Estimates, from a fitted model

If I recall correctly, TaZrV has an ML-estimated modulus of rigidity of 38 GPa.